| crystal | symmetry | method | estimated band gap [eV] |
|---|---|---|---|
| Fr4Cs2SrMn2Pb3Br24 | P2/m | ML-r2SCAN+U+rVV10 | 0.4 |
| Cl3 O1 Ti2 | No. 12 | ML-r2SCAN+rVV10 | 0.4 |
| N20 Pt6 Zr13 | No. 166 | ML-r²SCAN | 0.0 |
| ordered Cs₁.₅K₀.₅MnCl₄ | No. 164 | ML-r2SCAN+U+rVV10 | 4.7 |
| Fe3 Mn3 N6 O16 | No. 4 | ML-r²SCAN | 0.7 |
| As1 Ge3 Mg4 Sr2 | No. 115 | ML-r²SCAN | 0.0 |
| Ge7P3 | P63mc | ML-r²SCAN | 0.2 |
| C₁₀H₁₀Br₂CdN₂ | No. 83 | ML-r2SCAN+rVV10 | 3.3 |